Predictions of a model fitted to DFT for materials that may not exist

With ML-r2SCAN, we obtain for a neutral vacant Ga site in tetragonal W$_{8}$GaMg$_{3}$ (No. 140) (gallium chemical potential at its upper limit) a defect formation energy of 2.70 eV.
Calculations on Sn_{Ag} in SnAg2SeSO (Pnma, #62) (in the growth regime where the defect forms most readily) with ML-r2SCAN+rVV10 with HSE06 band edges (remark: further charges may be stable) yield a formation energy with Fermi level in mid gap of 1.73 eV.
Calculations on a neutral vacant Ir site in tetragonal GaVIr$_{2}$ (No. 139) (iridium chemical potential at its upper limit) with ML-r2SCAN yield a defect formation energy of 1.81 eV.
Calculations on the Na$_{0.5}$K$_{0.5}$TaO$_{3}$–KSb$_{0.5}$Ta$_{0.5}$O$_{3}$ heterointerface, strained to Ba$_{0.5}$Pb$_{0.5}$TiO$_{3}$ (001) with an ML model of a dielectric-dependent hybrid + spin-orbit coupling (remark: this method failed a lab check) yield an electron barrier from the first layer into the second of 0.90 eV.
Calculations on a TiSb$_{2}$ contact on H-terminated diamond(001) with ML-r2SCAN yield an interface energy of 1.00 J/m².
With ML-r2SCAN+U, we obtain for tetragonal strontium gallium tantalate (No. 87) a shear modulus of 94 GPa.
Calculations on a-SiYAlON (27.7 at.% Si, 7.8 at.% Y, 3.5 at.% Al, 38.4 at.% O and 22.6 at.% N) with an ML model of a learned potential yield a density of 3.25 g/cm³.
Calculations on La3BO6 (Pmm2) with ML-r2SCAN yield a mean electron mass of 1.49 electron masses.
With ML-r2SCAN, we obtain for cubic MgS$_{2}$ (No. 205) a static permittivity of 8.6.
Calculations on a-Ge–Sb–Te–Se (12 at.% Ge, 16 at.% Sb, 37 at.% Te and 35 at.% Se) with ML-r2SCAN (remark: a learned potential made the glass) yield a static dielectric constant of 22.9.
Calculations on the (131) surface of Fe5Zn6 (Cmmm) with ML-r2SCAN yield a surface energy of 1.61 J/m².
Calculations on monoclinic Ag$_{2}$CoSc$_{8}$ (No. 12) with ML-r2SCAN yield a plasma frequency of 1.38 eV.
Calculations on monoclinic NpCeK$_{2}$Te$_{4}$ (No. 10) with ML-r2SCAN+rVV10 yield an energy of formation of -1.55 eV per atom.
With ML-r2SCAN, we obtain for a crystalline NbRu gate electrode on HfO$_{2}$, interfacial oxygen 2 nm⁻² (remark: a learned potential made the glass; this method failed a lab check) an effective work function of 4.21 eV.
With ML-r2SCAN+rVV10, we obtain for orthorhombic In$_{2}$Be$_{4}$As$_{3}$I$_{5}$(130) surface (No. 35) a surface energy of 0.44 J/m².
Calculations on Fe3TcO8 (C2) with ML-r2SCANh (remark: without LO-TO splitting) yield a top optical phonon of 872 cm⁻¹.